CdCaAs4Se8 (I222) by ML-r²SCAN+rVV10, without spin-orbit coupling, averaged at 300 K, over all directions => average hole effective mass 1.09 m₀
WSSe monolayer (Se side down) contacted by Sb(01-12) by ML-r²SCAN+rVV10 with HSE06 band edges (remark: this method failed a lab check) => n-type barrier height 0.94 eV
Sc5CuTe8 (F-43m) by ML-r²SCAN+rVV10 => hole eff. mass 0.83 m₀
VSnNaO5 (C2/c) by ML-r²SCAN => electron effective mass m* 1.91 m₀
LaSb3Se6 (P21/m) by ML-r²SCAN+rVV10 => bulk modulus 31.5 GPa
Ca2OSe (I-42d) by ML-r²SCAN (remark: without LO-TO splitting) => maximum zone-center phonon frequency (no LO-TO splitting) 445 1/cm
lithium gallium nitride (Ia-3), T = 300 K by ML-r²SCAN => κL (isotopically pure) 9.3 W/(m K)
Cr4Al2Se9(0001) (P-3c1), from the bulk band edges by ML-HSE => ionisation energy 5.97 eV